# Approximate values from a learned model for known or invented materials

ML-HSE06 run on Bi₂TePb₃O₁₁ [No. 144] finished: predicted band-gap energy = 2.36 eV
ML-HSE06 run on SnAlF₇ [No. 20] finished: predicted band-gap energy = 6.55 eV
ML-HSE06 run on K3La4AlVP2Se15 [P-1] finished: predicted band-gap energy = 2.06 eV
ML-HSE06 run on MoFeSrF₉ [No. 8] finished: predicted band-gap energy = 2.21 eV
ML-GW (G0W0 from r2SCAN) run on Cu₃In₃Zr₄Ba₂S₁₂ [No. 2] finished: predicted band-gap energy = 0.97 eV
ML-HSE06 run on CsBaTlSeO5 [I-4] finished: predicted band-gap energy = 4.44 eV
ML-HSE06 run on strontium dichromate [No. 166] finished: predicted band-gap energy = 3.90 eV
ML-HSE06 run on PbTlPSe₄ [No. 33] finished: predicted band-gap energy = 1.87 eV
ML-HSE06 run on CdCaO₂ [No. 166] finished: predicted band-gap energy = 3.41 eV
ML-HSE06 run on AlFe₂InO₆ [No. 15] finished: predicted band-gap energy = 3.78 eV
ML-HSE06 run on MoInNaF₆ [No. 163] finished: predicted band-gap energy = 2.25 eV
ML-G0W0 with spin-orbit coupling run on ordered Cd₀.₇₅Zn₀.₂₅S [No. 156] finished: predicted band-gap energy = 2.48 eV
ML-HSE06 run on Zn₂IrBa₈ [No. 12] finished: predicted band-gap energy = 0.00 eV
ML-HSE06 run on KAl6O2N5 [P-4m2] finished: predicted band-gap energy = 4.63 eV
ML-HSE06 run on CsCdNO₃Cl₂ [No. 194] finished: predicted band-gap energy = 5.29 eV
ML-HSE06 run on AcSbIrO₆ [No. 163] finished: predicted band-gap energy = 1.64 eV